Properties predicted by machine learning for materials that may not exist (not simulated directly).

ML-r2SCAN meta-GGA predicts that GeRu3O8 (Immm) has a bulk modulus K of 261 GPa.
ML-r2SCAN meta-GGA gives a (0 1 0) slab of LuNbO4 (C2/c) an ionization energy of 7.93 eV.
ML-r2SCAN meta-GGA predicts that Zn2ScCu2 (R-3m) has a resistivity ρ at 300 K of 15.4 micro-ohm cm.
ML-r2SCAN+rVV10 predicts that C12H12Cl6Cu2Zr (P21/m) has an effective mass of holes of 7.7 m₀.
ML-r2SCAN meta-GGA gives LiSr2US5 (Cmc2_1) a me* of 10.0 m₀.
ML-r2SCAN with HSE06's shift predicts that amorphous Al26.9Si13.2O46.1N13.8 (remark: a learned potential made the glass; this method failed a lab check) has an estimated Tauc optical gap of 5.31 eV.
ML-r2SCAN+rVV10 gives a (0001) slab of Na3Bi3PaSe8 (R-3m) an ionization energy of 2.83 eV.
ML-r2SCAN meta-GGA predicts that LiSrPbReO6 (R3) has an enthalpy of formation of -2.13 eV atom⁻¹.